ML estimates for materials that may not exist

With ML-r²SCAN, we obtain for amorphous Sb0.26Te0.43Se0.31 (remark: a learned potential made the glass) a static relative permittivity εr of 37.

Calculations on C on N's site in MoN2 (P63/mmc) with ML-HSE06 (remark: further charges may be stable) yield a (0/−) thermodynamic transition level above the valence band edge of 0.0 eV.

Calculations on rhombohedral ruthenium trioxide (RuO3) (R-3c, No. 167) with ML-r²SCAN yield a shear elastic modulus of 92 GPa.

With ML-r2SCAN+rVV10 with HSE06 band edges, we obtain for P6/mmm TaB2(10-11) on Pnma Ba3GeO(010) (remark: this method failed a lab check) a ΦBn of 0.7 eV.

With ML-r²SCAN, we obtain for monoclinic Ge4Ru2Sm3 (C2/m, No. 12) a bulk resistivity at room temperature of 69 μΩ·cm.

Calculations on tetragonal Al4Au2V4W2Zr (P4mm, No. 99) with ML-r²SCAN yield a formation enthalpy of -0.3 eV per atom.

With ML-r²SCAN, we obtain for LaSi on Ge(111) an interfacial energy of -0.3 J m-2.

Calculations on a Gd2BiO2(103) (I4/mmm)/PbTiO3(100) (P4mm) junction with ML-r2SCAN+rVV10 (remark: this method failed a lab check) yield an interfacial work of separation of 1.7 J m-2.

Calculations on tetragonal CoNi8S2Sn2 (I-4m2, No. 119) with ML-r²SCAN yield a formation enthalpy of -0.2 eV per atom.

With ML-r²SCAN, we obtain for an AuPt/amorphous HfSiO4 gate stack, with 2 O/nm² at the interface (remark: a learned potential made the glass) a work per unit area to separate the interface without relaxation of 1.1 J m-2.

With ML-r²SCAN, we obtain for tetragonal Ir5Sc2Si2Zn (P4/mbm, No. 127) an estimated band gap of 0.0 eV.

With ML-r²SCAN, we obtain for amorphous Si68Sr32 oxide (remark: a learned potential made the glass) a static relative permittivity εr of 7.2.

Calculations on triclinic Cs9Fr6H40Rh2Tc3 (P-1, No. 2) with ML-r²SCAN yield a hole effective mass mp* of 29 m_e.

With ML-r²SCAN, we obtain for Y3Mn2In5Ni6Sb (P2) an estimated band gap of 0.0 eV.

With ML-HSE06, we obtain for amorphous Si0.84Al0.16O1.92 (remark: a learned potential made the glass) an estimated bandgap with tail states of 6.2 eV.

With ML-r2SCAN+rVV10, we obtain for monolayer SnSe on Nb(100) an energy per unit area to separate the interface into unrelaxed slabs of 4.5 J m-2.